ML estimates for real and hypothetical materials

[ML-r2SCAN] BiSc3(AcO3)4 (C2/c), (010) surface: valence band maximum below the vacuum level = 4.6 eV
[ML-r²SCAN+U] GdGaO3 (gadolinium orthogallate) (#62), (121) slab: valence band maximum below the vacuum level = 6.6 eV